Machine-learning estimates, not calculations

crystal	system	method	remark	result
polar orthorhombic HfO2	V_O defect and Cd on the Hf sublattice side by side	ML-predicted HSE06	shallow levels aren't counted	transition level for -2/-4 relative to the VBM 5.68 eV
α-Al2O3	nearest-neighbor pair of a Mn atom occupying an Al site and a Ga atom occupying an Al site	ML-estimated HSE06	-	binding energy with pair and constituents neutral 0.04 eV